Rough figures, taken from calculations and perturbed at random.

The approximate r2SCAN (Ansatz, on VASP's structure) E_seg relative to the bulk for As substituting for Si in plane 3 (site 4, 4 Si neighbors) at the a-Ti0.50Si0.50/Si interface, sample 14 is -0.89 eV.
The approximate HSE06+SOC functional places the E_seg relative to the bulk for substitutional Ga on Si site 1 (2 Ge and 2 Si neighbors) in layer 3 of the a-Ti0.50(Si,Ge)0.50/Si0.5Ge0.5 interface (sample 2) at -0.78 eV.
As for Sb substituting for Si in plane 5 (site 4, 4 Si neighbors) at the a-Ti0.50Si0.50/Si interface, sample 14, the E_seg relative to the bulk with approximate HSE06 (VASP, unrelaxed) comes out at about -0.2 eV.
Note that the approximate r2SCAN (VASP, relaxed) E_seg relative to the bulk for Se in a void of the film (site 2, with 2 Ti and 6 Si as neighbours) at a contact of amorphous Ti0.50Si0.50 on Si, sample 1 is about -1.71 eV.
What does approximate r2SCAN (Ansatz, unrelaxed, k points: 4) give for the E_seg relative to the bulk of C substituting for Si in plane 4 (site 2, 4 Si neighbors) at the a-Ti0.50Si0.50/Si interface, sample 26? about 0.22 eV.
For reference, the approximate r2SCAN (Ansatz, on VASP's structure, k points: 3) E_seg relative to the bulk for substitutional B on Ge site 6 (1 Ti, 1 Ge and 2 Si neighbors) in plane 1 of the amorphous Ti0.50(Si,Ge)0.50/Si0.5Ge0.5 contact (wide sample 6) is about 0.4 eV.
